Estimated by a model fitted to DFT

crystal & theory & remark & work of separation (WoS) [J/m^2] \\
\hline
Pnnm Pd2B(010) on R-3m NaHF2(01-12) & estimated r²SCAN+rVV10 & this method failed a lab check: work of separation & 0.4 \\
Fm-3m Pt(100) on Pnma Fe3C(110) & estimated r²SCAN+rVV10 & - & 4.8 \\
Pm-3m Ti3InN(100) on P63/mmc Co(0001) & estimated r²SCAN+rVV10 & - & 4.1 \\
Fe$_2$O$_3$(10$\bar{1}$1) with a Li$_2$CN$_2$(101) overlayer & estimated r²SCAN+rVV10 & - & 1.1 \\
GeSe(100) with a HgIn(01$\bar{1}$2) overlayer & estimated r²SCAN+rVV10 & this method failed a lab check: work of separation & 0.6 \\
ZnSb(100) with a NaInSe$_2$(10$\bar{1}$4) overlayer & estimated r²SCAN+rVV10 & - & 0.3 \\
TiTc(100) with a Pt$_5$Se$_4$(001) overlayer & estimated r²SCAN+rVV10 & - & 2.9 \\
Fd-3m LuIr2(110) on P-1 HfZrO4(001) [baddeleyite (001)] & estimated r²SCAN+rVV10 & this method failed a lab check: work of separation & 2.1 \\
NbFeSb(100) with an Ir(100) overlayer & estimated r²SCAN+rVV10 & this method failed a lab check: work of separation & 4.9 \\
La$_2$TiO$_5$(001) with a PrH$_2$(110) overlayer & estimated r²SCAN+rVV10 & this method failed a lab check: work of separation & 1.9 \\
Zn(0001) with a Ni$_2$In$_3$(01$\bar{1}$1) overlayer & estimated r²SCAN+rVV10 & - & 1.7 \\
Ru(0001) with a RuAl(100) overlayer & estimated r²SCAN+rVV10 & - & 5.1 \\
LaSF(001) with an InP(100) overlayer & estimated r²SCAN+rVV10 & - & 0.9 \\
ZrB$_2$(10$\bar{1}$1) with a PtSn$_2$(110) overlayer & estimated r²SCAN+rVV10 & - & 2.2 \\
I4/mmm Ca4Sb2O(001) on R-3m CuCrO2(1-102) & estimated r²SCAN+rVV10 & - & 0.9 \\
C2/m TaAs2(10-1) on P63/mmc Cd(10-10) & estimated r²SCAN+rVV10 & - & 1 \\
P4/mbm Nb3Si2(100) on P213 RuSi(100) & estimated r²SCAN+rVV10 & this method failed a lab check: work of separation & 4.3 \\
CoB(210) with a ThTe(110) overlayer & estimated r²SCAN+rVV10 & - & 2.9 \\
V$_2$C(110) with an Y$_2$C(10$\bar{1}$4) overlayer & estimated r²SCAN+rVV10 & - & 3 \\
Pnma Ni2Si(001) on P63/mmc Ru(0001) & estimated r²SCAN+rVV10 & - & 4.6 \\
Fm-3m Pt(111) on P63/mmc Mg(10-11) & estimated r²SCAN+rVV10 & - & 3.9 \\
Pm-3m NdCd(100) on P21/m ZrTe3(10-1) & estimated r²SCAN+rVV10 & - & 2.5 \\
RbTmS$_2$(0001) with a Lu(10$\bar{1}$0) overlayer & estimated r²SCAN+rVV10 & this method failed a lab check: work of separation & 0.2 \\
YGa$_2$(0001) with a CoPt(100) overlayer & estimated r²SCAN+rVV10 & - & 4.2 \\